compound; space group; system; method; result
(100)-oriented LaIr4Si4 surface; #86; -; an ML model of the study of adsorption in HSE06 (starting from r2SCAN's structures); ΔE_H* (HSE06) -0.45 eV
calcium carbide (CaC2); #3; (11-1) surface plane; ML-RPBE; H adsorption energy (RPBE) 0.08 eV
LaNiIrGa2; P4/nmm; (110) surface; an ML model of the study of adsorption in HSE06 (starting from r2SCAN's structures); ΔE_O* (HSE06) -0.97 eV
(100)-oriented VFeRuGa surface; #216; -; ML-DFT (r2SCAN); meta-GGA (r2SCAN) adsorption energy for *H -0.84 eV
(10-13)-oriented Hf2GaC surface; #194; -; an ML model of the study of adsorption in HSE06 (starting from r2SCAN's structures); ΔE_Cl* (HSE06) -2.90 eV
CaY7Bi8Te24; R3; (0001) surface; ML-DFT (r2SCAN); ΔE_CO* (r2SCAN) -0.26 eV
Ca8Mn3N8; C2/m; (40-1) surface; ML-RPBE; C adsorption energy (RPBE) 2.73 eV
Nb3GaC2; P63/mmc; (10-10) surface; ML-RPBE; N adsorption energy (RPBE) -0.89 eV
U3BeCd8O18; P-1; (001) surface; an ML model of the study of adsorption in HSE06+D4 (starting from r2SCAN's structures); energy of adsorption of CO from the D4-corrected HSE06 hybrid functional -0.33 eV
(110)-oriented SnIn4 surface; #229; -; an ML model of the study of adsorption in HSE06+D4 (starting from r2SCAN's structures); energy of adsorption of CO from the D4-corrected HSE06 hybrid functional -0.21 eV
platinum dioxide (PtO2); #164; (0001) surface plane; ML-RPBE; OOH adsorption energy (RPBE) 4.80 eV
(0001)-oriented MgMn(BO3)2 surface; #148; -; ML-RPBE; C adsorption energy (RPBE) 4.48 eV
(10-14)-oriented ZnTi4VC4N2 surface; #164; -; ML-RPBE; H adsorption energy (RPBE) -0.43 eV
(100)-oriented MgCo4Ga5 surface; #123; -; an ML model of the study of adsorption in HSE06+D4 (starting from r2SCAN's structures); adsorption energy of hydrogen from HSE06 with the D4 dispersion correction -0.81 eV
(111)-oriented Pd2N surface; #58; -; ML-RPBE; S adsorption energy (RPBE) -0.91 eV
(110)-oriented Ni2TlSi surface; #225; -; ML-RPBE; CO adsorption energy (RPBE) -1.10 eV
TiMo3N4; Pm-3m; (110) surface; an ML model of the study of adsorption in HSE06 (starting from r2SCAN's structures); ΔE_H* (HSE06) -0.68 eV
(001)-oriented VCu7 surface; #139; -; an ML model of the study of adsorption in HSE06+D4 (starting from r2SCAN's structures); energy of adsorption of OH from the D4-corrected HSE06 hybrid functional -0.34 eV
LuZnTiRu3; P4mm; (110) surface; ML-RPBE; N adsorption energy (RPBE) -1.44 eV
Sr4Sc2Zn8InPt3; P-1; (-212) surface; ML-RPBE; H adsorption energy (RPBE) -0.38 eV
(11-20)-oriented Mg4CoAl2 surface; #166; -; ML-RPBE; H adsorption energy (RPBE) -0.34 eV
(111)-oriented Cr2CuB2 surface; #65; -; ML-RPBE; H adsorption energy (RPBE) -0.48 eV
InAs; P63/mmc; (11-22) surface; ML-RPBE; H adsorption energy (RPBE) 0.20 eV
(031)-oriented Co12CuPt3 surface; #38; -; ML-RPBE; CO adsorption energy (RPBE) -1.36 eV